Estimates for ideal, clean interfaces

At the ML-estimated r2SCAN+rVV10 level, hexagonal tungsten mononitride (10-12) on NaCl-type gadolinium antimonide (100) shows a work of separation per unit area of 3.2 J/m2.

According to ML-estimated r2SCAN+rVV10, tetragonal Cr₅B₃(101) on face-centered cubic gold(110) has a work of separation per unit area of 3.3 J/m2.

According to ML-estimated r2SCAN+rVV10, fcc copper(110) on rhombohedral Y₆WO₁₂(10-11) (remark: this method failed a lab check: work of separation) has a work of separation per unit area of 1.3 J/m2.

According to ML-estimated r2SCAN+rVV10, γ-Ni(100) on orthorhombic TaVO₅(100) (remark: this method failed a lab check: work of separation) has a work of separation per unit area of 0.8 J/m2.

At the ML-estimated r2SCAN+rVV10 level, monoclinic zirconium tritelluride (10-1) on α-CaF₂(110) (remark: this method failed a lab check: work of separation) shows a work of separation per unit area of 0.3 J/m2.

At the ML-estimated r2SCAN+rVV10 level, orthorhombic platinum tetrafluoride (110) on silica(110) (I-42d) shows a work of separation per unit area of 1.7 J/m2.

According to ML-estimated r2SCAN+rVV10, monoclinic CuAl(001) on B1 erbium arsenide (100) has a work of separation per unit area of 1.8 J/m2.

According to ML-estimated r2SCAN+rVV10, monoclinic Co₂Al₉(101) on face-centered cubic gold(100) has a work of separation per unit area of 2.9 J/m2.

At the ML-estimated r2SCAN+rVV10 level, face-centered cubic rhodium(110) on orthorhombic Ge₂ON₂(110) (remark: this method failed a lab check: work of separation) shows a work of separation per unit area of 2.3 J/m2.

According to ML-estimated r2SCAN+rVV10, Pm-3m Ti3InN(110) on F-43m TiCoSb(110) (remark: this method failed a lab check: work of separation) has a work of separation per unit area of 3.7 J/m2.

At the ML-estimated r2SCAN+rVV10 level, orthorhombic distrontium silicide (100) on hexagonal zinc oxide (10-10) shows a work of separation per unit area of 1.6 J/m2.

At the ML-estimated r2SCAN+rVV10 level, P4/mmm K2PtCl4(100) on P63mc PbI2(0001) [4H polytype] shows a work of separation per unit area of 0.2 J/m2.

At the ML-estimated r2SCAN+rVV10 level, rhombohedral antimony(0001) on orthorhombic magnesium silicon nitride (010) (remark: this method failed a lab check: work of separation) shows a work of separation per unit area of 0.5 J/m2.

At the ML-estimated r2SCAN+rVV10 level, B2 thallium chloride (110) on cubic lanthanum hafnate (110) shows a work of separation per unit area of 0.6 J/m2.

According to ML-estimated r2SCAN+rVV10, P4/mmm BaNb7O9(001) on F-43m CuCl(100) (remark: this method failed a lab check: work of separation) has a work of separation per unit area of 1 J/m2.

At the ML-estimated r2SCAN+rVV10 level, cubic rubidium oxide (111) on cubic zirconia(111) shows a work of separation per unit area of 0.4 J/m2.

At the ML-estimated r2SCAN+rVV10 level, C15 PrPt₂(100) on tetragonal Hf₅Te₄(100) shows a work of separation per unit area of 1.6 J/m2.

According to ML-estimated r2SCAN+rVV10, B1 neodymium monotelluride (100) on tetragonal Mo₃B₂(201) has a work of separation per unit area of 2.1 J/m2.

According to ML-estimated r2SCAN+rVV10, tetragonal strontium molybdate (001) on orthorhombic Rb₂PtS₂(001) has a work of separation per unit area of 0.4 J/m2.

According to ML-estimated r2SCAN+rVV10, Cmcm YGe(010) on C2/m TiO(20-1) has a work of separation per unit area of 2.4 J/m2.

According to ML-estimated r2SCAN+rVV10, tetragonal titanium diantimonide (112) on tetragonal NbPd₃(101) has a work of separation per unit area of 3.3 J/m2.

According to ML-estimated r2SCAN+rVV10, pyrite-type palladium diarsenide (111) on hexagonal Ta₂GaC(0001) has a work of separation per unit area of 3.8 J/m2.

At the ML-estimated r2SCAN+rVV10 level, hexagonal vanadium phosphide (10-10) on cubic gallium antimonide (110) (remark: this method failed a lab check: work of separation) shows a work of separation per unit area of 1.3 J/m2.

At the ML-estimated r2SCAN+rVV10 level, trigonal platinum diselenide (0001) on tetragonal tungsten monoboride (001) shows a work of separation per unit area of 1.2 J/m2.